# ML estimates for possibly hypothetical materials (not simulated directly)

The (100) surface of Ti5O2 (C2/c) was studied in ML-r2SCAN meta-GGA, where its surface energy equals 2.1 J m-2.

hexagonal HfB2(11-20) deposited on cubic SrZrO3(110) was studied in ML-r2SCAN+rVV10 (remark: this method failed a lab check), where its ideal work of separation equals 2.5 J m-2.

Within ML-r2SCAN+rVV10 with HSE06 band edges, Cl_S in zinc-blende MgS (in the growth that favours it most) (remark: further charges may be stable) is found to have a defect formation energy at mid-gap of -0.3 eV.

the SrIr2O6 (100) surface (C2/m) (from the bulk band edges) was studied in ML-r2SCAN+U, where its ionization energy equals 3.5 eV.